1. Si₇S₄ (space group I4̄2m), temperature: 300: ML-r²SCAN direction-averaged phonon thermal conductivity of the isotopically pure crystal at 300 K from the Boltzmann transport equation with r2SCAN 7 W/(m K)
2. tantalum aluminum silver oxide Ta₃Al₂AgO₁₁ (space group Pmmn): ML-r2SCAN+D4 low-frequency dielectric constant 34
3. Hf–Al–Nb–O glass (19 at.% Hf, 11.4 at.% Al, 4.1 at.% Nb and 65.5 at.% O): ML-r2SCAN+rVV10 (remark: a learned potential made the glass) Young's modulus of elasticity 145 GPa
4. Bi2(TeO3)3 (space group P21/c): ML-HSEsol estimated energy gap 4.3 eV
5. At₂OBr₈ (space group C2/m): ML-r2SCAN+rVV10 effective mass of electrons 0.8 m_e
6. intermetallic La₇Cu₂Sn₂ (space group Imm2): ML-r²SCAN E_f -0.4 eV atom⁻¹
7. YGa2 on AlN(000-1): ML-r2SCAN with HSE06 band edges (remark: this method failed a lab check) n-type SBH 2.3 eV
8. sodium copper sulfide Na₂Cu₄S₃ (space group C2/m): ML-r²SCAN (remark: without LO-TO splitting) top zone-centre optical mode 325 1/cm
9. KCoGe₂O₆ (space group C2/m), temperature: 300: ML-r²SCAN direction-averaged phonon thermal conductivity of the isotopically pure crystal at 300 K from the Boltzmann transport equation with r2SCAN 13 W/(m K)
10. InZrN (space group R-3m), (01-12) surface: ML-r²SCAN γ_surf 1.0 J m-2
11. magnesium beryllium boride MgBeB₈ (space group P6̄m2): ML-r²SCAN E_f 0.0 eV atom⁻¹
12. ZnAl2SnSb4 (space group I-4): ML-G0W0 with spin-orbit coupling estimated energy gap 0.8 eV
13. intermetallic Ag₅Sr₆Sn (space group Immm): ML-r²SCAN bare plasma frequency ωpl 3.3 eV
14. thallium beryllium chloride Tl₂BeCl₄ (space group Pnma): ML-r2SCAN+rVV10 effective mass of electrons 0.8 m_e
15. intermetallic Nb₁₅Au₃Sn₂ (space group P2/m): ML-r²SCAN E_f -0.1 eV atom⁻¹
16. Ca₇Al₁₀Zn₂Ga₈Sn₃₅(001) surface (space group P4/mmm): ML-r²SCAN electron work function 4.4 eV